Rough figures, taken from calculations and perturbed at random

[approximate r2SCAN] SrTiO3 [I4/mcm], F migration by the interstitial mechanism, tetragonal, charge -1: long-range migration barrier (within the (1 1 0) plane) = 0.74 eV
[approximate HSE06] rhombohedral LaAlO3, 1NN complex of the Si_Al substitutional defect with N occupying one O site: +1/0 level relative to the VBM = 1.87 eV
[approximate HSE06] Hf0.5Zr0.5O2 in hafnia's polar orthorhombic form, with Hf and Zr in alternate (001) planes, Ta occupying one Hf site next to Sr on the Hf sublattice: charge-neutral pair binding energy = 3.96 eV
[approximate HSE06] wurtzite GaN, C_N-Fe_Ga pair (remark: C_N–Fe_Ga(+3) has rearranged away from the named sites): +3/0 charge-state transition energy above the VBM = -0.13 eV
[approximate HSE06] monoclinic ZrO2 [P21/c], Mg substituting for Zr next to a vacancy left by a missing O atom: -1/-2 level below the conduction band minimum = 0.26 eV
[approximate HSE06] silicon, N_Si-Sn_Si pair: depth of the +1/0 level below the CBM = 0.82 eV
[approximate r2SCAN] CdTe [F-43m], Ta migration by the interstitial mechanism, zinc-blende, charge +2, unpaired electrons: 3 (remark: The search reached its limit of time before it had tried every likely hop, so a lower path is likelier than usual; If the spin changes on the way, to 1 unpaired electrons, the barrier in r2SCAN could be as low as 0.87 eV): rate-limiting migration barrier (in all three dimensions) = 0.47 eV
[approximate HSE06] β-Ga2O3, Fe on the Ga sublattice with a single S atom replacing O as its nearest neighbour: charge-conserving binding energy for Fe_Ga(-1) + S_O(0) → Fe_Ga–S_O(-1) = 0 eV
[approximate HSE06] zinc-blende SiGe [F-43m], single As atom replacing Si and F at an interstitial site on neighbouring sites, an ordered alloy (remark: F_i can rearrange into a lower defect): binding energy (positive if they attract) (As_Si(+1) + F_i(-1) → As_Si–F_i(0)) = 0.68 eV
[approximate HSE06] beta-Si3N4, nearest-neighbour configuration of a single Al atom replacing Si and Ge on the Si sublattice: binding energy (positive if they attract) (Fermi level at mid-gap) = 0.06 eV
[approximate r2SCAN] θ-Al2O3, mobile interstitial Hf in charge state +4 (remark: The lowest form distorts the whole of the smaller supercell, so paths through it had only the larger one's lighter search; In r2SCAN a form with the displaced host atom further from the guest, or the host further rearranged, lies up to 0.3 eV below the lowest compact form): diffusion barrier (along [0 1 0]) = 1.66 eV
[approximate HSE06] α-quartz SiO2, As on Si's site next to interstitial F (remark: F_i can rearrange into a lower defect): charge-conserving binding energy for As_Si(+1) + F_i(0) → As_Si–F_i(+1) = 0.18 eV
[approximate r2SCAN] SnO2 [P42/mnm], Sb migration by the interstitial mechanism, rutile, charge +3: migration barrier (along [1 -1 0]) = 1.88 eV
[approximate HSE06] hafnon, HfSiO4, first-neighbour pair formed by the Ti-on-Hf substitution and Y occupying one Hf site: binding energy associated with Ti_Hf(+1) + Y_Hf(0) → Ti_Hf–Y_Hf(+1) = 0.36 eV
[approximate HSE06] cubic Sc2O3, interstitial H beside F replacing an O atom: Fermi-level-dependent binding energy at the host's own trapped hole's level = -0.33 eV
[approximate HSE06] rutile (TiO2), vacancy on the O sublattice immediately neighbouring an empty Ti lattice site (remark: sensitive to the host's soft mode; the host may rearrange around v_O–v_Ti(0); the host may rearrange around v_Ti(0)): binding energy (positive if they attract) (between neutral defects) = 4.33 eV
[approximate HSE06] bulk 2H-WSe2, Re_W substitution paired with a hydrogen interstitial (remark: the donor level of Re_W is probably too deep): energy lowering upon pairing, Re_W(0) + H_i(0) → Re_W–H_i(0) = 0.42 eV
[approximate r²SCAN] columbium, vacancy-mediated vanadium diffusion on the Nb sublattice: migration barrier in all three dimensions = 0.58 eV
[approximate HSE06] polar orthorhombic HfO2, C at a site normally held by O and substitutional C on the O site on neighbouring sites (remark: a level of C_O–C_O may be missing): E(-2/-4) − E_VBM = 4.83 eV
[approximate HSE06] 4H-SiC, N in place of one C atom next to a N atom occupying a C site: binding energy (positive if they attract) (between neutral defects) = -0.26 eV
[approximate r2SCAN] bulk 2H-MoS2, interstitially diffusing Si in charge state 0: migration barrier (within the (0 0 1) plane) = 1.25 eV
[approximate HSE06] rock-salt MgO, vacant O site beside an O vacancy: binding energy (positive if they attract) (v_O(+1) + v_O(+2) → v_O–v_O(+3)) = -0.74 eV
[approximate HSE06] rhombohedral LiTaO3, interstitially diffusing Mn with charge +2, unpaired electrons: 5: kinetic barrier to long-range diffusion (in all three dimensions) = 2.71 eV
[approximate HSE06] sphalerite ZnTe, P-on-Te substitution adjacent to the Cl_Te substitutional defect: charge-conserving binding energy for Cl_Te(+1) + P_Te(-1) → Cl_Te–P_Te(0) = 0.39 eV
[approximate HSE06] orthorhombic Si2N2O, O atom occupying a N site beside substitutional C on the N sublattice (remark: C_N–O_N(0) has rearranged away from the named sites): pair binding energy at total charge 0 = 0.93 eV
[approximate HSE06] zinc-blende AlAs [F-43m], complex of beryllium replacing an aluminum atom and a Be_Al substitution: reaction energy gain for Be_Al(-1) + Be_Al(-1) + h⁺ → Be_Al–Be_Al(-1) = -0.34 eV
[approximate r2SCAN] rhombohedral YOF, Fe_int in charge state +1, unpaired electrons: 3: migration energy (within the (0 0 1) plane) = 2.78 eV
[approximate r2SCAN] hcp Ru, Ge(Ru) diffusing via V(Ru): long-range migration barrier (in all three dimensions) = 2.36 eV
[approximate HSE06] BN, interstitial Sn with charge +2, hexagonal: diffusion barrier (within the (0 0 1) plane) = 0.18 eV
[approximate HSE06] diamond, N in place of one C atom next to a N atom occupying a C site: binding energy of the neutral pair = 3.98 eV
[approximate HSE06] hexagonal La2O3, first-neighbour pair formed by the V_O defect and the N-on-O substitution (remark: the host may rearrange around N_O–v_O(+8); N_O–v_O(+8) may not be converged; the host may rearrange around N_O(+7); N_O(+7) may not be converged; a level of N_O–v_O may be missing): binding energy (positive if they attract) (Fermi level at the host's own trapped hole's level) = -1.43 eV
[approximate HSE06] quartz-type GeO2, substitutional Al on the Ge site adjacent to a single Hf atom replacing Ge: transition level above valence band (0/-1) = 2.34 eV